Estimates, from a fitted model

Columns: ML-estimated band gap E_g [electron volts]; ML-estimated room-temperature thermal conductivity [W/(m K)]; ML-estimated Debye characteristic temperature [K]; ML-estimated shear modulus μ [GPa]
Bi2 Rh2 Sc1 Zr1, 0.41 2.87 255 52
La0.82Ti1.18O2.28N0.66, 1.35 2.99 509 83
K13P4N10Cl3, 3.36 1.35 297 15.6
Yb₀.₅Tb₀.₅PO₄, 4.30 4.91 487 65
Ca2 O6 Te1 Ti1, 3.38 1.48 424 45.2
RbTi₁.₂Zr₀.₈AuS₆, 1.20 0.77 213 17.5
AsFeS₀.₉₇Se₀.₀₃, 0.15 10.7 578 118
CuInS0.45Se1.55, 1.09 2.97 229 22.7
Nd₂Zr₁.₉₁Ti₀.₀₉O₇, 4.48 1.76 511 87
V₀.₉₄As₀.₀₆CuTe₀.₀₂₈O₃, 0.82 2.34 489 60
Yb(InO2)3, 3.23 7.6 409 64
V0.94Ti0.06O2 (C2/m), 0.71 2.96 568 67
Cd1 Fe2 S4, 0.87 4.02 259 19.3
Bi1 Fe2 H1 O5, 1.91 3.09 364 45.9
TlAs₀.₀₂V₀.₉₈O₃, 2.54 1.28 219 15.0
Ca₂.₉₄Sr₀.₀₆N₂, 1.75 3.42 457 38.3
Cs2AgScI6 (Fm-3m), 2.65 0.371 117 8.2
Ca1 Fe1 K2 O3, 2.66 2.16 358 26.1
As5 Cs2 O13, 4.18 2.81 340 33.0
C22H22N2O2S1.91Bi0.09, 2.24 2.51 257 4.60
La₀.₁Bi₀.₉O₂, 2.29 1.70 271 38.8
Pd5I6O2, 1.08 1.40 131 9.7
Cu1 H2 I2 Rb2, 3.92 0.74 136 7.5
Zr₀.₀₂Ti₀.₉₈TlS₂, 1.00 1.61 207 21.5